Output of a DFT surrogate for possibly hypothetical materials.

With ML-DFT-r2SCAN, we obtain for La3Te2S [P-3m1] an electron-phonon resistivity at 300 K of 43.0 μΩ·cm.
Calculations on the gold antimonide AuSb4 [P2_1/c] with ML-r²SCAN+rVV10 yield a bulk modulus B of 55 GPa.
Calculations on cubic NaCl(110) on tetragonal Bi2OS2(001) with ML-r²SCAN+rVV10 with HSE06 band edges yield a band offset VBM(NaCl) − VBM(Bi2OS2) of -2.39 eV.
Calculations on a neutral Mg vacancy in MgBeSe2 [Pna21] (Mg-rich) with ML-DFT-r2SCAN yield a formation energy of 5.26 eV.